Predictions of a model fitted to DFT for materials that may not exist:

ML-HSE06 run on InCrF3 in P-1 finished: electronic permittivity = 4.63